Approximate values from a learned model for known or invented materials (not simulated directly):

ML-DFT-r2SCAN run on Sb3Ag on amorphous HfSiO4 (remark: a learned potential made the glass) finished: unrelaxed work of separation = 0.2 J/m²
ML-r²SCAN with HSE06 band edges run on Ti2Pd3 on SiGe(001) (remark: this method failed a lab check) finished: electron barrier = 0.7 eV
ML-r²SCAN+rVV10 run on Sc4GeTe4 [C2/m, monoclinic], neutral point defect V_Ge, Ge-rich finished: formation energy = 2.7 eV
ML-DFT-r2SCAN run on non-crystalline Si0.93Al0.07O1.579N0.257 (remark: a learned potential made the glass) finished: formation energy = -2.6 eV/atom
ML-DFT-r2SCAN run on CaZrSn [I4/mmm] finished: bulk modulus = 56 GPa
ML-r²SCAN on a learned potential's paths run on ordered TaGe0.125Si0.875 [P-1, triclinic], interstitial Ta (Ta_i) diffusion, path: the easiest finished: migration barrier = 0.9 eV
ML-DFT-HSE06 run on PbCl4 [I4/mmm, tetragonal], (001)-oriented surface, from the bulk band edges finished: ionization energy = 9.0 eV
ML-r²SCAN+U run on ZnTa2O(AsO4)2 [Pnma, orthorhombic] finished: mean electron effective mass = 1.6 m_e
ML-DFT-r2SCAN run on ordered ZrGe0.75Si0.25 [P21/m, monoclinic], (10-1)-oriented surface finished: adsorption energy of F by r2SCAN = -1.8 eV
ML-HSE06+SOC run on Mg0.1875Zn0.8125O/GaN interface, pseudomorphic on Al0.375Ga0.625N(0001) (remark: this method failed a lab check) finished: hole barrier from the first layer into the second = -0.1 eV
ML-r²SCAN+rVV10 run on Ru(0001) on KMgF3(110) (cubic perovskite structure) (remark: this method failed a lab check) finished: work of separation = 0.7 J/m²
ML-r²SCAN+rVV10 with HSE06 band edges run on Hf(10-10) contact to MgPdF6(01-12) (remark: this method failed a lab check) finished: electron barrier = 0.9 eV
ML-DFT-r2SCAN run on CaTi3C2 [I4mm, tetragonal], neutral point defect V_Ti, Ti-rich finished: formation energy = 4.0 eV
ML-DFT-r2SCAN run on ScNi2 on BP(110) finished: interface energy = 0.9 J/m²
ML-DFT-r2SCAN run on non-crystalline 77.1Al2O3·16.5SiO2·3.7Y2O3·2.8Sc2O3 (remark: a learned potential made the glass) finished: estimated gap with tail states = 4.2 eV
ML-DFT-r2SCAN run on Ta2CoGa3 [R-3m, rhombohedral], (01-12)-oriented surface finished: work function = 4.4 eV
ML-r²SCAN with HSE06 band edges run on Mg2GeSe4 [I-4, tetragonal], point defect Al_Mg, defect formation energy minimized over growth conditions (remark: further charges may be stable) finished: formation energy with Fermi level in mid gap = 0.2 eV
ML-r²SCAN+rVV10 run on GaGeTe bilayer (remark: this method failed a lab check) finished: work of separation = 0.25 J/m²
ML-DFT-r2SCAN run on amorphous As23Se61Hf14Si2 (remark: a learned potential made the glass) finished: static dielectric constant = 13
ML-DFT-HSE06 run on BaTiGeSi2O9 [Ama2] finished: electronic permittivity = 3.1
ML-r²SCAN+rVV10 run on ordered Sm3Si1.5Ge0.5Cl5O6 [P-1, triclinic] finished: bulk modulus = 65 GPa
ML-r²SCAN+rVV10 run on non-crystalline 69.3HfO2·10.8K2O·17GeO2·2.8Ga2O3 (remark: a learned potential made the glass) finished: density = 7.3 g/cm³
an ML model of the study of adsorption in HSE06+D4 (starting from r²SCAN's structures) run on ZrNb3S6 [C2/m], (11-1) surface finished: adsorption energy of N by HSE06+D4 = 0.1 eV
ML-r²SCAN+rVV10 run on monolayer BiOI on Cd(0001) finished: unrelaxed work of separation = 0.3 J/m²
ML-DFT-r2SCAN run on Cu2ZnAlSe4 [I-42m, tetragonal] finished: bulk modulus = 70 GPa
ML-DFT-r2SCAN run on Nd3SiN3 [Pm, monoclinic] (remark: 4f levels left out) finished: estimated band gap = 0.0 eV
ML-r²SCAN+rVV10 run on Ti2Ru4AuSi [I41/amd, tetragonal], (103)-oriented surface finished: surface energy = 2.9 J/m2
ML-r²SCAN+rVV10 with HSE06 band edges run on Sr3SiO5(110) on an InP(100) substrate finished: valence offset (film less substrate) = -1.3 eV
ML-r²SCAN+rVV10 run on CuSe2Br6 [P-1, triclinic], (1-10)-oriented surface finished: surface energy = 0.2 J/m2
an ML model of a dielectric-dependent hybrid+SOC run on LaScO3/La0.5Bi0.5ScO3 on KTaO3(001) (remark: this method failed a lab check) finished: electron barrier from the first layer into the second = -1.5 eV
ML-DFT-HSE06 run on Li2TiSe3 [R-3c, rhombohedral] (remark: without LO-TO splitting) finished: highest zone-center phonon frequency = 342 cm-1
ML-HSE06+SOC run on Si0.5625Ge0.4375/In0.4375Ga0.5625P on In0.375Al0.625As(001) (remark: this method failed a lab check) finished: electron barrier from the first layer into the second = 0.5 eV